Learned estimates of DFT results for materials that may not exist (not calculations):

TbInSiO5 in P-1, (001) face
functional: ML-r2SCAN meta-GGA
remark: 4f levels left out
E_vac − E_VBM: 6.40 eV

Sc2Te3 (scandium(III) telluride) in R-3c, (01-18) face
functional: ML-r2SCAN meta-GGA
E_vac − E_VBM: 5.42 eV

LaYO3 in R-3, (01-12) surface
functional: ML-r2SCAN meta-GGA
E_vac − E_VBM: 4.38 eV

YGa4N5 in Aem2, (100) face
functional: ML-r2SCAN+rVV10
E_vac − E_VBM: 4.49 eV